Surrogate-model predictions

| Compound | Method | Remark | Result |
|---|---|---|---|
| body-centered cubic Ag3PO4(110)/cubic ZnGa2O4(110) | ML-r²SCAN+rVV10 | - | work of separation per unit area 1.15 J m-2 |
| P63/mmc Zr3Al3C5(0001) on Fm-3m Fe3Si(111) | ML-r²SCAN+rVV10 | - | work of separation per unit area 3.22 J m-2 |
| Fm-3m Ag(111) on P42/mnm CrO2(110) | ML-r²SCAN+rVV10 | - | work of separation per unit area 1.39 J m-2 |
| tetragonal V3B2(201)/half-Heusler NdPdBi(110) | ML-r²SCAN+rVV10 | this method failed a lab check: work of separation | work of separation per unit area 2.65 J m-2 |
| rhombohedral LiPb(11-20)/cubic TaIr3(110) | ML-r²SCAN+rVV10 | - | work of separation per unit area 3.17 J m-2 |
| monoclinic Pt6Si5(001)/cubic LiCl(100) | ML-r²SCAN+rVV10 | this method failed a lab check: work of separation | work of separation per unit area 0.37 J m-2 |
| Pnnm InS(010) on P63mc CdBr2(0001) | ML-r²SCAN+rVV10 | - | work of separation per unit area 0.19 J m-2 |
| orthorhombic SrSn(010)/cubic Co2MnGa(110) | ML-r²SCAN+rVV10 | - | work of separation per unit area 1.59 J m-2 |
| hexagonal Zr5Al3C(10-11)/MAX-phase V2GaC(0001) | ML-r²SCAN+rVV10 | - | work of separation per unit area 3.94 J m-2 |
| hexagonal WC(10-10)/hexagonal Sr(10-11) | ML-r²SCAN+rVV10 | - | work of separation per unit area 2.47 J m-2 |
| cubic CsPbBr3(110)/NaCl-type KH(100) | ML-r²SCAN+rVV10 | - | work of separation per unit area 0.28 J m-2 |
| Al(111) on WO3(001) (monoclinic tungsten trioxide structure) | ML-r²SCAN+rVV10 | this method failed a lab check: a work of adhesion's change between two substrates | interface separation energy 1.42 J m-2 |
| V(110) on Ga2O3(0001) (corundum structure) | ML-r²SCAN+rVV10 | this method failed a lab check: a work of adhesion's change between two substrates | interface separation energy 2.47 J m-2 |
| P4/mmm TiAl(101) on Im-3m Li(111) | ML-r²SCAN+rVV10 | - | work of separation per unit area 1.77 J m-2 |
| cubic Pd16S7(110)/cubic PbTe(110) | ML-r²SCAN+rVV10 | this method failed a lab check: work of separation | work of separation per unit area 1.58 J m-2 |
| fcc Cu(111)/orthorhombic LaAsTe(001) | ML-r²SCAN+rVV10 | this method failed a lab check: work of separation | work of separation per unit area 1.55 J m-2 |